Machine-learning estimates, not calculations

| Formula | Symmetry | Case | Method | Remark | Result |
|---|---|---|---|---|---|
| monoclinic ZrO2 | P21/c | Ag on Zr's site next to In on Zr's site | ML-estimated hybrid DFT (HSE06) | shallow levels aren't counted | ε(0/1-) − E$_v$ 0.9 eV |
| monoclinic hafnium oxide | P2$_1$/c | La–O complex (La$_{\mathrm{Hf}}$–O$_{\mathrm{i}}$) | ML-estimated hybrid DFT (HSE06) | shallow levels aren't counted | ε(0/1-) − E$_v$ 1.26 eV |
| alpha-quartz silica | P3$_2$21 | Sn–Fe complex (Sn$_{\mathrm{Si}}$–Fe$_{\mathrm{i}}$) | ML-estimated hybrid DFT (HSE06) | shallow levels aren't counted | ε(0/1-) − E$_v$ 6.52 eV |
| wurtzite BeO | - | pair made of silver at the beryllium position and germanium at the beryllium position | ML-hybrid DFT (HSE06) | shallow levels aren't counted | ε(2+/1+) − E$_v$ 1.27 eV |
| corundum (alumina) | - | Be–C complex (Be$_{\mathrm{Al}}$–C$_{\mathrm{i}}$) | estimated hybrid DFT (HSE06) | shallow levels aren't counted | ε(2-/3-) − E$_v$ 6.04 eV |
| 4H-silicon carbide | - | F–Sb complex (F$_{\mathrm{C}}$–Sb$_{\mathrm{Si}}$) | ML-hybrid DFT (HSE06) | shallow levels aren't counted | ε(1+/0) − E$_v$ 2.4 eV |
| cubic scandium oxide | - | F–La complex (F$_{\mathrm{O}}$–La$_{\mathrm{Sc}}$) | ML-estimated hybrid DFT (HSE06) | shallow levels aren't counted | ε(1+/1-) − E$_v$ 5.13 eV |
| zinc-blende gallium arsenide | F-43m | vacancy–Ni complex (V$_{\mathrm{Ga}}$–Ni$_{\mathrm{i}}$) | ML-predicted hybrid DFT (HSE06) | shallow levels aren't counted | ε(0/1-) − E$_v$ 0.07 eV |
| w-aluminum nitride | - | Na–Si complex (Na$_{\mathrm{Al}}$–Si$_{\mathrm{Al}}$) | ML-estimated hybrid DFT (HSE06) | shallow levels aren't counted | ε(0/1-) − E$_v$ 1.32 eV |
| zinc-blende AlAs | F-43m | Re on Al's site next to Sc on Al's site | surrogate hybrid DFT (HSE06) | shallow levels aren't counted | ε(0/1-) − E$_v$ 1.92 eV |
| monoclinic gallium oxide | - | complex of S incorporated on the O sublattice and interstitial vanadium | ML-predicted hybrid DFT (HSE06) | shallow levels aren't counted | ε(7+/5+) − E$_v$ 0.57 eV |
| hexagonal lanthanum oxide | - | Ca–Cu complex (Ca$_{\mathrm{La}}$–Cu$_{\mathrm{i}}$) | surrogate hybrid DFT (HSE06) | shallow levels aren't counted | ε(1+/0) − E$_v$ 2.24 eV |